- Ta9VIr24Ru3W3 (P63mc): ML-DFT-r2SCAN Fermi-level DOS including spin-orbit effects 0.503 per eV per atom
- Zn12InCu3Te12Se4 (#155): ML-r2SCAN+rVV10 E 59 GPa
- La4Te3S3 (#160): ML-r2SCAN+rVV10 elastic modulus c33 89 GPa
- rhombohedral Al2O3(0001) grown on CaWO4(001): ML-r2SCAN+rVV10 shortest nearest-neighbor distance across the interface 1.86 Å
- CsNp(SO4)2 (#14): ML-r2SCAN shifted to the HSE06 gap estimated absorption onset relative to the band gap 0.078 eV
- RuOs2O6 (#136): ML-DFT-r2SCAN interband part of Im ε(ω) at a photon energy of 0.75 eV 35.2
- ZrMo6O20 (#22): ML-DFT-r2SCAN energy of the lowest non-ferromagnetic order relative to the ferromagnetic state -3 meV per magnetic atom
- Rb6H4S (#63): ML-r2SCAN+rVV10 shifted to the HSE06 gap direct absorption coefficient at 589 nm 0.0 per μm